Predictions of a model fitted to DFT for real and hypothetical materials (not calculations)

ML-HSE06 hybrid DFT gives Cs4Na2Sr3P4S16 [P21] an ε_∞ of 3.67.
ML-r²SCAN and r²SCAN+rVV10 gives Cd4Te2SeS [I-42m] an ε_∞ of 6.92.
ML-HSE06 hybrid DFT predicts that Mg5Se4O [P3m1] has an ε_∞ of 4.15.
ML-r²SCAN and HSE06 gives HgGd2O4 [Fd-3m] an ε_∞ of 4.31.
ML-r2SCAN meta-GGA gives ZnBe4TeSe4 [I-4] an ε_∞ (r2SCAN) of 6.08.
ML-r2SCAN meta-GGA predicts that SrSb2O6 [P-31m] has an ε_∞ of 3.23.
ML-r²SCAN and r²SCAN+rVV10 predicts that KBr [Fm-3m] has an ε_∞ of 2.46.
ML-HSE06 hybrid DFT gives HSrSnSbO6 [F-43m] an ε_∞ of 3.58.
ML-r2SCAN meta-GGA gives C24H20BCs [I-42m] an ε_∞ (r2SCAN) of 2.65.
ML-r²SCAN+U and HSE06 gives LiAl(PO4)(OH) [P-1] an ε_∞ of 2.60.
ML-r²SCAN and HSE06 gives NiGeO3 [P21/c] an ε_∞ of 3.88.
ML-HSE06 hybrid DFT gives Pr3PO7 [Cmcm] an ε_∞ of 3.84.